A fitted model's guesses for real and hypothetical materials (not calculations).

With ML-r2SCAN meta-GGA, we obtain for a-(BaO)0.557(SiO2)0.307(Ga2O3)0.136 (remark: a learned potential made the glass) a static dielectric constant of 11.9. Calculations on amorphous Se26Ge31Te43 with ML-r2SCAN meta-GGA (remark: a learned potential made the glass) yield a static dielectric constant of 18.4. Calculations on amorphous In48Ga28Sn24 oxide with ML-r2SCAN meta-GGA (remark: a learned potential made the glass) yield a static dielectric constant of 14.7. Calculations on a-(WO3)0.675(Nb2O5)0.325 with ML-r2SCAN meta-GGA (remark: a learned potential made the glass) yield a static dielectric constant of 15.1. With ML-r2SCAN meta-GGA, we obtain for amorphous In44Ga40Sn16 oxide (remark: a learned potential made the glass) a static dielectric constant of 14.3. Calculations on amorphous W79Al14Sc7 oxide with ML-r2SCAN meta-GGA (remark: a learned potential made the glass) yield a static dielectric constant of 9.3. With ML-r2SCAN meta-GGA, we obtain for amorphous Si80Al15Ir5 oxynitride with 65% N (remark: a learned potential made the glass) a static dielectric constant of 8.0. With ML-r2SCAN meta-GGA, we obtain for a-ZrO2–P2O5 (93 mol% ZrO2, 7 mol% P2O5) (remark: a learned potential made the glass) a static dielectric constant of 20.2.